{"compound": "YPd3Zn2", "space_group": "P63/mmc", "method": "ML-r²SCAN", "states at Fermi level [per eV per atom]": 0.420}
{"compound": "monoclinic La6 S2 Sb1 Se3", "space_group": "C2/m", "method": "ML-r2SCAN+rVV10", "states at Fermi level [per eV per atom]": 0.490}
{"compound": "Ir2Ga2Ge", "space_group": "Pbcn", "method": "ML-r²SCAN", "states at Fermi level [per eV per atom]": 0.284}
{"compound": "rhombohedral Sc4 Se1", "space_group": "R-3m", "method": "ML-r2SCAN+D4", "states at Fermi level [per eV per atom]": 0.71}